Q: What does ML-r2SCAN meta-GGA give for In1 Pt1 Sn6 Te8 (Pm, no. 6)?
A: The modulus of rigidity is 18.7 GPa.

Q: What does ML-r2SCAN meta-GGA give for ordered Mg<sub>0.2</sub>Cd<sub>0.8</sub>O (I4/m, no. 87)?
A: The modulus of rigidity is 62 GPa.

Task: estimate the ML-DFT-LDA result for K4Y14Se21 (C2/m).
Answer: modulus of rigidity 25.2 GPa

Q: What does ML-r2SCAN meta-GGA give for Al1 Au6 Cu5 In3 Ta1 (P-4m2, no. 115)?
A: The modulus of rigidity is 30.0 GPa.

Q: What does ML-r²SCAN+rVV10 give for Ba1 Cu2 Ga2 P4 Sr1 (Cc, no. 9)?
A: The modulus of rigidity is 41.3 GPa.

Q: What does ML-r2SCAN meta-GGA give for N4 Sc3 Ti1 (R-3m, no. 166)?
A: The modulus of rigidity is 182 GPa.

Q: What does ML-r2SCAN meta-GGA give for Ga1 Pt1 Y1 (Pnma, no. 62)?
A: The modulus of rigidity is 34.2 GPa.

Task: estimate the ML-r²SCAN+U+rVV10 result for GaSO4·5H2O (P-1).
Answer: modulus of rigidity 17.7 GPa